# Learned estimates of DFT results for materials that may not exist (not simulated directly)

| formula | space group | functional | bulk modulus [GPa] |
|---|---|---|---|
| CaTi2Pd2 | I4/mmm, No. 139 | ML-r2SCAN meta-GGA | 100 |
| YPt4Au | F-43m, No. 216 | ML-r2SCAN meta-GGA | 197 |
| Mo9Si | P-1, No. 2 | ML-r2SCAN meta-GGA | 259 |
| CoIr6Ga | C2/m, No. 12 | ML-r2SCAN meta-GGA | 305 |